Machine-learning estimates, not calculations

We ran surrogate hybrid DFT (HSE06) on $\mathrm{C_{i}}$–$\mathrm{Cr_{i}}$ in diamond cubic elemental silicon [Fd$\bar{3}$m] (remark: shallow levels aren't counted) and found that its (+/0) CTL above the VBM is 0.25 eV.

We ran surrogate hybrid DFT (HSE06) on $\mathrm{As_{O}}$–$\mathrm{Sc_{Zr}}$ in m-zirconium(IV) oxide (remark: shallow levels aren't counted) and found that its (2+/+) CTL above the VBM is 2.48 eV.

When $\mathrm{Ca_{B}}$–$\mathrm{S_{N}}$ in h-boron nitride is calculated with estimated hybrid DFT (HSE06) (remark: shallow levels aren't counted), the (+/0) CTL above the VBM is 1.4 eV.

We ran ML-hybrid DFT (HSE06) on $\mathrm{Cl_{i}}$–$\mathrm{H_{i}}$ in alpha-aluminum(III) oxide [R$\bar{3}$c] (remark: shallow levels aren't counted) and found that its (+/0) CTL above the VBM is 3.48 eV.

When a defect pair of vanadium incorporated on the C sublattice and a Cl interstitial defect in zinc blende carborundum is calculated with ML-estimated hybrid DFT (HSE06) (remark: shallow levels aren't counted), the (0/-) CTL above the VBM is 2.2 eV.

We ran ML-predicted hybrid DFT (HSE06) on $\mathrm{C_{Se}}$–$\mathrm{Si_{Zn}}$ in zinc blende ZnSe [F$\bar{4}$3m] (remark: shallow levels aren't counted) and found that its (+/0) CTL above the VBM is 0.28 eV.

We ran surrogate hybrid DFT (HSE06) on $\mathrm{Ti_{Ga}}$–$\mathrm{F_{i}}$ in hexagonal gallium mononitride (remark: shallow levels aren't counted) and found that its (2+/+) CTL above the VBM is 0.23 eV.

When $\mathrm{Ca_{Hf}}$–$\mathrm{O_{i}}$ in ordered Hf$_{0.5}$Zr$_{0.5}$O$_2$ [Pc] (alloy in an ordered configuration) is calculated with ML-hybrid DFT (HSE06) (remark: shallow levels aren't counted), the (0/2-) CTL above the VBM is 1.59 eV.

When Sr on Ce's site next to interstitial Co in ceria (CeO2) [Fm-3m] is calculated with ML-estimated hybrid DFT (HSE06) (remark: shallow levels aren't counted), the (+/0) CTL above the VBM is 1.77 eV.

When Ba on Ga's site next to S on O's site in β-Ga2O3 [C2/m] is calculated with estimated hybrid DFT (HSE06) (remark: shallow levels aren't counted), the (3+/+) CTL above the VBM is 1.75 eV.

We ran ML-predicted hybrid DFT (HSE06) on $\mathrm{Mg_{Si}}$–$\mathrm{Y_{Zr}}$ in zirconium(IV) silicate (ZrSiO$_4$) [I4$_1$/amd] (remark: shallow levels aren't counted) and found that its (0/-) CTL above the VBM is 0.94 eV.

We ran estimated hybrid DFT (HSE06) on $\mathrm{Ga_{Sn}}$–$\mathrm{Mg_{Sn}}$ in tetragonal rutile tin(IV) oxide (remark: shallow levels aren't counted) and found that its (0/-) CTL above the VBM is 1.02 eV.

When $\mathrm{Ba_{Hf}}$–$\mathrm{N_{i}}$ in baddeleyite-type hafnium(IV) oxide is calculated with estimated hybrid DFT (HSE06) (remark: shallow levels aren't counted), the (3+/+) CTL above the VBM is 0.85 eV.

When Al on Ga's site next to P on Ga's site in zinc-blende GaAs [F-43m] is calculated with ML-estimated hybrid DFT (HSE06) (remark: shallow levels aren't counted), the (2+/+) CTL above the VBM is 0.81 eV.

When $\mathrm{Be_{W}}$–$\mathrm{O_{S}}$ in 2H-tungsten(IV) sulfide is calculated with surrogate hybrid DFT (HSE06) (remark: shallow levels aren't counted), the (-/2-) CTL above the VBM is 0.62 eV.

We ran surrogate hybrid DFT (HSE06) on $\mathrm{Mo_{Zn}}$–$\mathrm{O_{i}}$ in wurtzite zinc monoxide (remark: shallow levels aren't counted) and found that its (2+/+) CTL above the VBM is 1.71 eV.

We ran ML-predicted hybrid DFT (HSE06) on $\mathrm{S_{O}}$–$\mathrm{Be_{i}}$ in alpha-quartz silicon(IV) oxide [P3$_2$21] (remark: shallow levels aren't counted) and found that its (2+/0) CTL above the VBM is 4.79 eV.

We ran ML-estimated hybrid DFT (HSE06) on $\mathrm{As_{O}}$–$\mathrm{P_{Si}}$ in hafnium(IV) silicate (HfSiO$_4$) [I4$_1$/amd] (remark: shallow levels aren't counted) and found that its (2-/4-) CTL above the VBM is 6.76 eV.

When Li on La's site next to Zn on Al's site in rhombohedral LaAlO3 [R-3c] is calculated with ML-hybrid DFT (HSE06) (remark: shallow levels aren't counted), the (-/2-) CTL above the VBM is 1.09 eV.

When $\mathrm{F_{i}}$–$\mathrm{K_{i}}$ in calcium difluoride (CaF$_2$) [Fm$\bar{3}$m] is calculated with surrogate hybrid DFT (HSE06) (remark: shallow levels aren't counted), the (+/0) CTL above the VBM is 1.41 eV.

When $\mathrm{Ti_{Sc}}$–$\mathrm{H_{i}}$ in cubic scandium sesquioxide is calculated with estimated hybrid DFT (HSE06) (remark: shallow levels aren't counted), the (0/-) CTL above the VBM is 4.57 eV.

We ran ML-hybrid DFT (HSE06) on $\mathrm{Fe_{Ga}}$–$\mathrm{Re_{Ga}}$ in 3C-gallium monophosphide (remark: shallow levels aren't counted) and found that its (2+/+) CTL above the VBM is 0.05 eV.

We ran ML-hybrid DFT (HSE06) on Li on In's site next to Na on In's site in zinc-blende InP [F-43m] (remark: shallow levels aren't counted) and found that its (0/-) CTL above the VBM is 0.33 eV.

When F on As's site next to a vacancy of Al in zinc-blende AlAs [F-43m] is calculated with surrogate hybrid DFT (HSE06) (remark: shallow levels aren't counted), the (+/0) CTL above the VBM is 0.57 eV.